ML-r²SCAN gives Ac2Th2O7 (actinium thorium oxide) [Fd-3m, no. 227] (remark: without LO-TO splitting) a highest optical phonon frequency at Γ of 609 1/cm.
an ML model of the study of a defect (r²SCAN, against HSE06's band edges) predicts that interstitial Li in BaIn2P2 (barium indium phosphide) [P63/mmc, no. 194] (remark: further charges may be stable) has a defect formation energy (DFE) with EF at the center of the band gap, under defect-favoring growth conditions of 0.82 eV.